Surrogate-model predictions

{"compound": "zinc-blende SiGe", "space_group": "F-43m", "system": "O-Sn pair (O_i–Sn_Si), modeled as an ordered alloy", "method": "surrogate HSE", "binding energy (positive if they attract) (Sn_Si(0) + O_i(0) → Sn_Si–O_i(0)) [eV]": -0.04}
{"compound": "InGaZnO4", "space_group": "P2/m", "system": "Na on In's site next to Sc on In's site, an ordered alloy", "method": "ML-predicted HSE", "binding energy (positive if they attract) (Fermi level at the valence band's top) [eV]": 0.27}